Estimates, from a fitted model

For each compound: ML-estimated band gap [eV]; ML-estimated volume per atom [Å³/atom]
Tl$_{0.9}$In$_{0.92}$Sn$_{0.08}$Se$_{2}$ [I4/mcm] is 1.54 27.9
Pb$_{0.6}$Sr$_{0.4}$Se is 1.35 29.6
Ba$_{1.712}$Sr$_{0.1}$H$_{2.618}$Br is 3.09 21.9
Cs$_{0.2}$Rb$_{0.8}$Te$_{2}$O$_{6}$ is 1.38 15.15
Ag$_{0.06}$Pb$_{0.94}$Se is 0.30 28.4
Al$_{2}$SiAg$_{2}$Se$_{6}$ is 2.72 23.8
RbB$_{15}$ is 0.87 8.75
CaCd$_{2}$N$_{0.1}$P$_{1.9}$ is 1.49 22.0
Sr$_{2}$Pb$_{0.97}$Ni$_{0.03}$ [Pnma] is 0.41 38.5
Y$_{0.04}$In$_{0.96}$N is 1.17 15.42
Ni$_{0.89}$Fe$_{0.11}$O [Fm-3m] is 3.74 9.28
NaZnN is 1.43 12.94
Tl$_{0.8}$In$_{0.49}$Sn$_{0.51}$Se$_{2}$ is 1.35 28.6
La$_{3}$CuGeO$_{7}$ [P6$_{3}$] is 2.98 14.69
Cs$_{2}$RbZnBr$_{5}$ is 5.33 38.0
NaNbCu$_{1.94}$K$_{0.06}$S$_{4}$ is 2.45 23.6